Estimated by a model fitted to DFT

formula  space group  case  functional  remark  result
monoclinic ZrO2  -  one K atom in place of a host Zr atom in the first coordination shell of the Sr-on-Zr substitution  ML-predicted HSE06  -  complex binding energy with E_F at mid-gap -0.71 eV
diamond cubic Si  -  interstitial Cu atom next to Co at an interstitial site  estimated HSE06  -  pair binding energy for a Fermi level at the conduction band's bottom 0.64 eV
monoclinic HfO2  P21/c  nearest-neighbor pair of an O_i interstitial and Ba on the Hf site  ML-predicted HSE06  shallow levels aren't counted  energy of the +1/0 transition above the valence band top 0.84 eV
monoclinic Ga2O3  -  carbon atom occupying an oxygen site next to molybdenum in place of one gallium atom  ML-HSE06  -  stabilization energy of the pair in C_O(+4) + Mo_Ga(+3) → C_O–Mo_Ga(+7) -2.88 eV
zinc-blende GaAs  -  1NN complex of W on the Ga sublattice with the As interstitial  estimated HSE06  -  neutral-state association energy 1.61 eV
wurtzite ZnO  P63mc  substitutional C on the O sublattice paired with a F atom occupying an O site  ML-predicted HSE06  shallow levels aren't counted  ε(+5/+3) above the valence band maximum 0.01 eV
bixbyite Sc2O3  -  hafnium atom occupying a scandium site paired with hafnium substituting for scandium  ML-estimated HSE06  shallow levels aren't counted  -1/-2 ionization level above the VBM 5.51 eV
wurtzite AlN  P63mc  Mg on Al's site next to interstitial vanadium (V, which isn't a vacancy)  surrogate DFT-HSE06  shallow levels aren't counted  (+1/+2) charge transition level above the VBM 2.14 eV
LiTaO3  R3c  Br migration by the interstitial mechanism, rhombohedral, charge +1  ML-predicted HSE06  -  activation energy for migration 1.21 eV
crystalline InGaZnO4, with Ga and Zn ordered in rows  -  Na occupying one In site adjacent to the Ge_Ga substitutional defect  surrogate HSE06  -  energy gain upon Ge_Ga(+1) + Na_In(0) → Ge_Ga–Na_In(+1) 0.15 eV
HfSiO4  I41/amd  extra O atom between lattice sites with a single Zn atom replacing Si as its nearest neighbour  estimated HSE06  shallow levels aren't counted  -1/-2 charge-state transition energy above the VBM 2.23 eV
diamond  -  extra N atom between lattice sites directly beside one S atom in place of a host C atom  ML-HSE06  shallow levels aren't counted  0/-1 level relative to the VBM 4.62 eV
rutile GeO2  P42/mnm  Sn_Ge substitution beside Al substituting for Ge  surrogate HSE06  -  binding energy (Fermi level at the valence band's top) 0.05 eV
rutile SnO2  -  complex of Si on the Sn site and an extra, interstitial Be atom  surrogate HSE06  -  binding energy associated with Si_Sn(0) + Be_i(+2) → Si_Sn–Be_i(+2) 0.7 eV
bulk 2H-WS2  -  nearest-neighbor pair of a vacant sulfur site and a Zn_W substitution  estimated HSE06  shallow levels aren't counted  (0/-1) level measured from the valence band maximum 0.54 eV
rock-salt MgO  -  nearest-neighbor pair of Re replacing a Mg atom and Fe substituting for Mg  ML-HSE06  shallow levels aren't counted  -1/-2 level relative to the VBM 6.25 eV
cubic In2O3  -  Ca_In-V_O complex  ML-predicted HSE06  -  binding energy (attraction positive) for Ca_In(-1) + v_O(+2) → Ca_In–v_O(+1) 1.02 eV
3C-SiC  -  1NN complex of Cl occupying one C site with a single Au atom replacing C  ML-estimated HSE06  -  binding energy (positive if they attract) (Au_C(0) + Cl_C(+3) → Au_C–Cl_C(+3)) 0.59 eV
alpha-quartz SiO2  -  one Cu atom in an interstitial position and an extra Fe atom between lattice sites side by side  ML-estimated HSE06  shallow levels aren't counted  +3/+2 charge-state transition energy above the VBM 0.79 eV
ZrSiO4  -  Sb_int with charge +3, zircon-type  ML-predicted r2SCAN  -  rate-limiting migration barrier 1.53 eV
α-Al2O3  -  complex of a Na_Al substitution and an extra, interstitial nickel atom  surrogate HSE06  -  neutral complex dissociation energy 7.02 eV
diamond-cubic Ge  -  Bi on Ge's site next to interstitial C  ML-estimated HSE06  shallow levels aren't counted  0/-1 ionization level above the VBM 0.63 eV
zinc-blende GaP  -  Sr occupying one Ga site directly beside the Sc-on-Ga substitution  ML-predicted HSE06  -  charge-neutral pair binding energy 0.06 eV
h-BN  P63/mmc  La_B-Si_N pair  estimated HSE06  -  binding energy of the +3 complex 2.72 eV
zinc-blende ZnTe  -  +1 state of mobile interstitial Fe  estimated r2SCAN  -  energy barrier for diffusion (excluding formation) 0.4 eV
bulk 2H-MoS2  -  In at a site normally held by Mo in the first coordination shell of Ti on the Mo sublattice  estimated HSE06  -  binding energy (positive if they attract) (Fermi level at mid-gap) -0.44 eV
bixbyite Y2O3  -  Hf substituting for Y next to a Mn interstitial  ML-predicted HSE06  shallow levels aren't counted  energy of the +1/0 transition above the valence band top 4.68 eV
wurtzite GaN  -  complex of an extra N atom between lattice sites and one Y atom in place of a host Ga atom at nearest-neighbour separation  ML-HSE06  shallow levels aren't counted  +1/0 level relative to the VBM 1.71 eV
TiO2  I41/amd  Zn migration by the vacancy mechanism, anatase, on Ti's site, paired with a vacancy of Ti, charge -6  ML-predicted HSE06  -  migration barrier 2.1 eV
c-BAs  -  nearest-neighbour configuration of the O_i defect and Si at a site normally held by As  ML-predicted HSE06  -  binding energy (positive if they attract) (Fermi level at the conduction band's bottom) 0.33 eV
CuAu-I ordered InGaAs2  P-4m2  complex of Ag in place of one Ga atom and F on the As site, an ordered alloy  ML-HSE06  -  binding energy for Ag_Ga(-2) + F_As(+2) → Ag_Ga–F_As(0) 2.01 eV
β-Si3N4  -  substitutional Nb on the Si sublattice next to an O_N substitution  estimated HSE06  -  binding energy of the +1 complex 0.63 eV